Machine-learning estimates, not calculations

At the ML-predicted HSE06 level, an extra Cl atom between lattice sites adjacent to O occupying one N site in wurtzite AlN [P63mc] shows a binding energy (Fermi level at mid-gap) of 0.9 eV. According to ML-HSE06, an extra, interstitial K atom beside F in place of one Si atom in 4H-SiC has a charge-conserving binding energy for F_Si(-1) + K_i(+1) → F_Si–K_i(0) of 2.08 eV. At the ML-predicted r2SCAN level, the Ta_Ga-V_Ga pair in the -1 charge state in Ga2O3 (β-phase) shows a migration barrier of 2.74 eV. According to ML-estimated HSE06, the first-neighbour pair formed by Cl substituting for As and substitutional Sn on the Ga site in zinc-blende GaAs has an energy lowering upon pairing, Cl_As(+1) + Sn_Ga(+1) → Cl_As–Sn_Ga(+2) of -0.12 eV. According to surrogate HSE06, Pt_i in the +2 charge state in CaF2 (fluorite-type) has a migration enthalpy of 2.27 eV. According to ML-HSE06, Zn at a site normally held by In and the Mo-on-In substitution on neighbouring sites in ZB InP has an association energy for Mo_In(+2) + Zn_In(-1) → Mo_In–Zn_In(+1) of 0.56 eV. At the surrogate HSE06 level, interstitial Be next to interstitial Cu in α-quartz SiO2 (remark: shallow levels aren't counted) shows a position of the +3/+1 level above the VBM of 3.08 eV. According to ML-predicted HSE06, the nearest-neighbour configuration of W substituting for Hf and the F-on-O substitution in HfSiO4 [I41/amd] has a neutral complex dissociation energy of 1.36 eV.